# ML estimates for real and hypothetical materials

According to ML-r2SCAN with HSE06 band edges, substitutional Na on the Ca site in CaO4W [I41/a] (in the growth that favours it most) (remark: further charges may be stable) has a formation energy (E_F = E_g/2) of 0.12 eV. According to an ML model of the study of a defect (r2SCAN+rVV10, against HSE06's band edges), substitutional B on the S site in AsS3Sc [R-3] (remark: further charges may be stable) has a defect formation energy at mid-gap under the most favorable growth conditions of 3.55 eV.